Machine-learning estimates, not calculations

| Compound | Functional | Remark | Work of separation [J/m²] |
|---|---|---|---|
| bcc Na(100)/monoclinic SrGa4O7(110) | ML-estimated r2SCAN+rVV10 | this method failed a lab check: work of separation | 1.36 |
| trigonal Ti6O(0001)/tetragonal ZrSiSe(001) | ML-estimated r2SCAN+rVV10 | - | 2.65 |
| cubic SrMnO3(100)/rosiaite-type PbSb2O6(10-12) | ML-estimated r2SCAN+rVV10 | - | 1.68 |
| tetragonal PdHg(110)/orthorhombic Sc2Te3(001) | ML-estimated r2SCAN+rVV10 | this method failed a lab check: work of separation | 1.06 |
| tetragonal TaMoN(001)/half-Heusler DyNiSb(100) | ML-estimated r2SCAN+rVV10 | this method failed a lab check: work of separation | 1.97 |
| P4/nmm ThOSe(001) on Ibam SiSe2(110) | ML-estimated r2SCAN+rVV10 | - | 0.19 |
| Pb(111) on HfO2(001) (tetragonal zirconia structure) | ML-estimated r2SCAN+rVV10 | this method failed a lab check: a work of adhesion's change between two substrates | 0.45 |
| hexagonal BaAg5(10-10)/tetragonal ZnF2(101) | ML-estimated r2SCAN+rVV10 | this method failed a lab check: work of separation | 1.27 |
| perovskite Ti3AlC(110)/bcc W(110) | ML-estimated r2SCAN+rVV10 | - | 4.57 |
| monoclinic Bi2O3(10-1)/monoclinic As2Te3(001) | ML-estimated r2SCAN+rVV10 | - | 0.28 |
| L12 Ni3Si(110)/rhombohedral MnTiO3(0001) | ML-estimated r2SCAN+rVV10 | this method failed a lab check: work of separation | 2.07 |
| Ibam Ba2ZnAs2(010) on Fm-3m NaH(100) | ML-estimated r2SCAN+rVV10 | - | 0.35 |
| TaN(11-20) [P-6m2]/rhombohedral MgCN2(01-12) | ML-estimated r2SCAN+rVV10 | this method failed a lab check: work of separation | 1.53 |
| hexagonal Co(10-11)/fcc Cu(110) | ML-estimated r2SCAN+rVV10 | - | 3.47 |
| Pa-3 MgSe2(110) on P213 FeSi(110) | ML-estimated r2SCAN+rVV10 | - | 1.82 |
| orthorhombic Cu2GeTe3(010)/orthorhombic FeB(110) | ML-estimated r2SCAN+rVV10 | - | 1.29 |